# Values estimated by a neural network for possibly hypothetical materials (not simulated directly)

With ML-r2SCAN with HSE06's shift, we obtain for amorphous Si0.45Al0.45K0.1O1.625 (remark: a learned potential made the glass; this method failed a lab check) an estimated E_g (Tauc) of 6.24 eV.
Calculations on amorphous Si0.74B0.17Zr0.06Zn0.03O1.885 with ML-r2SCAN with HSE06's shift (remark: a learned potential made the glass; this method failed a lab check) yield an estimated E_g (Tauc) of 6.35 eV.
With ML-r2SCAN with HSE06's shift, we obtain for amorphous aluminum boron oxynitride (B/(Al+B) = 0.5, N/(N+O) = 0.24) (remark: a learned potential made the glass; this method failed a lab check) an estimated E_g (Tauc) of 5.47 eV.
With ML-r2SCAN with HSE06's shift, we obtain for amorphous W0.53Ta0.29P0.18O2.765 (remark: a learned potential made the glass; this method failed a lab check) an estimated E_g (Tauc) of 4.07 eV.
Calculations on amorphous Ge0.42Se0.16S0.42 with ML-r2SCAN with HSE06's shift (remark: a learned potential made the glass; this method failed a lab check) yield an estimated E_g (Tauc) of 1.52 eV.
Calculations on amorphous Te0.51Se0.49 with ML-r2SCAN with HSE06's shift (remark: a learned potential made the glass; this method failed a lab check) yield an estimated E_g (Tauc) of 0.73 eV.
Calculations on amorphous Si65Au35 oxynitride with 48% N with ML-r2SCAN with HSE06's shift (remark: a learned potential made the glass; this method failed a lab check) yield an estimated E_g (Tauc) of 3.42 eV.
Calculations on amorphous Si0.5Zr0.29Al0.21O1.895 with ML-r2SCAN with HSE06's shift (remark: a learned potential made the glass; this method failed a lab check) yield an estimated E_g (Tauc) of 5.72 eV.
Calculations on amorphous Ga0.37Ge0.32Te0.31 with ML-r2SCAN with HSE06's shift (remark: a learned potential made the glass; this method failed a lab check) yield an estimated E_g (Tauc) of 0.69 eV.
Calculations on amorphous Pb0.35Ag0.07Te0.45Se0.13 with ML-r2SCAN with HSE06's shift (remark: a learned potential made the glass; this method failed a lab check) yield an estimated E_g (Tauc) of 0.86 eV.
Calculations on amorphous Al68Ta32 oxide with ML-r2SCAN with HSE06's shift (remark: a learned potential made the glass; this method failed a lab check) yield an estimated E_g (Tauc) of 4.98 eV.
Calculations on amorphous Ge39Ta10Te20Se31 with ML-r2SCAN with HSE06's shift (remark: a learned potential made the glass; this method failed a lab check) yield an estimated E_g (Tauc) of 0.82 eV.